Machine-learning estimates, not calculations

o-HfO2 (Pca21), complex of Re on the Hf site and substitutional Si on the O sublattice by ML-predicted HSE06 → energy gain upon Re_Hf(-5) + Si_O(-2) → Re_Hf–Si_O(-7) -0.43 eV
α-quartz SiO2, K at an interstitial site paired with an interstitial H atom at nearest-neighbour distance by ML-predicted HSE06 → binding energy of the pair in charge state +2 -0.99 eV
θ-Al2O3, Re substituting for Al next to B on the Al sublattice by ML-predicted HSE06 (remark: shallow levels aren't counted) → +1/0 thermodynamic level below the CBM 2.62 eV
4H-SiC, P replacing a Si atom paired with a Li_i interstitial by ML-predicted HSE06 (remark: shallow levels aren't counted) → transition level above valence band (+2/0) 2.4 eV